Estimated by a model fitted to DFT

{"compound": "rhombohedral PtCoO2(0001)/cubic HoAs(100)", "method": "ML-estimated r²SCAN+rVV10", "work of separation W_sep [J/m^2]": 3.8}
{"compound": "rhombohedral B13C2(01-15)/hexagonal Ti(10-10)", "method": "ML-estimated r²SCAN+rVV10", "work of separation W_sep [J/m^2]": 6.2}
{"compound": "cubic PtIn2(111)/cubic ZnFe2O4(111)", "method": "ML-estimated r²SCAN+rVV10", "remark": "this method failed a lab check: work of separation", "work of separation W_sep [J/m^2]": 1.3}
{"compound": "hexagonal Hf5Si3(10-10)/monoclinic Ca3WO6(001)", "method": "ML-estimated r²SCAN+rVV10", "remark": "this method failed a lab check: work of separation", "work of separation W_sep [J/m^2]": 2.1}
{"compound": "orthorhombic MoGe2(001)/cubic Xe(100)", "method": "ML-estimated r²SCAN+rVV10", "remark": "this method failed a lab check: work of separation", "work of separation W_sep [J/m^2]": 0.2}
{"compound": "cubic TiW(111) [bcc (111)]/orthorhombic Na2PtO2(001)", "method": "ML-estimated r²SCAN+rVV10", "remark": "this method failed a lab check: work of separation", "work of separation W_sep [J/m^2]": 1.7}
{"compound": "orthorhombic NiGe(011)/hexagonal Pd2Si(10-10)", "method": "ML-estimated r²SCAN+rVV10", "work of separation W_sep [J/m^2]": 2.7}
{"compound": "orthorhombic Ir3Si4(100)/hexagonal InN(10-10)", "method": "ML-estimated r²SCAN+rVV10", "remark": "this method failed a lab check: work of separation", "work of separation W_sep [J/m^2]": 3.5}